Estimated by a model fitted to DFT

{"compound": "fcc Al(110) deposited on cubic Si(100)", "method": "ML-predicted r2SCAN+rVV10", "remark": "this method failed a lab check: work of separation", "work of separation [J/m^2]": 1.9}
{"compound": "hexagonal Ru(10-10) deposited on hexagonal ZrNi3(10-11)", "method": "ML-predicted r2SCAN+rVV10", "work of separation [J/m^2]": 5.1}
{"compound": "Pm-3m CoAl(111) on R-3m RbHoO2(10-14)", "method": "ML-predicted r2SCAN+rVV10", "remark": "this method failed a lab check: work of separation", "work of separation [J/m^2]": 1.5}
{"compound": "Al3Sc(111) on ZrO2(210) (polar orthorhombic hafnia structure)", "method": "ML-predicted r2SCAN+rVV10", "remark": "this method failed a lab check: a work of adhesion's change between two substrates", "work of separation [J/m^2]": 1.4}
{"compound": "cubic NbC(100) deposited on cubic ScSe(100)", "method": "ML-predicted r2SCAN+rVV10", "work of separation [J/m^2]": 1.1}
{"compound": "Os(0001)/graphite-type C(0001)", "method": "ML-predicted r2SCAN+rVV10", "remark": "this method failed its lab check", "work of separation [J/m^2]": 0.6}
{"compound": "tetragonal NbAs(103) deposited on rhombohedral KDyS2(0001)", "method": "ML-predicted r2SCAN+rVV10", "remark": "this method failed a lab check: work of separation", "work of separation [J/m^2]": 0.3}
{"compound": "orthorhombic SrNbO3(010) deposited on PbFCl-type CaHBr(001)", "method": "ML-predicted r2SCAN+rVV10", "remark": "this method failed a lab check: work of separation", "work of separation [J/m^2]": 0.8}
{"compound": "δ-Ni2Si(100) deposited on tetragonal Bi2O2Te(112)", "method": "ML-predicted r2SCAN+rVV10", "remark": "this method failed a lab check: work of separation", "work of separation [J/m^2]": 1.8}
{"compound": "rhombohedral Tl2O(0001) deposited on 6H SiC(0001)A", "method": "ML-predicted r2SCAN+rVV10", "work of separation [J/m^2]": 0.9}
{"compound": "orthorhombic Ir2Si(100) deposited on bcc W(110)", "method": "ML-predicted r2SCAN+rVV10", "work of separation [J/m^2]": 5.5}
{"compound": "fcc Ac(111) deposited on orthorhombic BeSiN2(010)", "method": "ML-predicted r2SCAN+rVV10", "remark": "this method failed a lab check: work of separation", "work of separation [J/m^2]": 2.2}